* spinel Mg₂SiO₄, nitrogen dopant on an oxygen site: ML-r2SCAN with HSE06 band edges (remark: further charges may be stable) (0/−1) charge transition level above the VBM 3.4 eV
* Fe2CoCa (space group P4mm): ML-DFT-r2SCAN ΔEf 0.1 eV per atom